{"formula": "Ca3MgGa2Cu2Te8", "sg": "C2/m", "case": "Mg on Ga's site, in the growth that favours it most", "xc": "ML-r2SCAN with HSE06 band edges", "remark": "further charges may be stable", "defect formation energy with EF halfway between the VBM and CBM [eV]": 0.31}